Estimated by a model fitted to DFT

{"formula": "polar orthorhombic HfO2", "case": "As_Hf-Ti_Hf pair", "xc": "ML-estimated HSE06", "remark": "shallow levels aren't counted", "transition level above valence band (-1/-2) [eV]": 3.89}